P4/nmm SrTiN2(001) on P63/mmc CuScO2(11-20) / ML-r2SCAN+rVV10 with HSE06 band edges / valence offset (film less substrate): 0.42 eV
cubic C(110) on a hexagonal MoTe₂(0001) substrate / ML-r2SCAN+rVV10 with HSE06 band edges / valence offset (film less substrate): -1.27 eV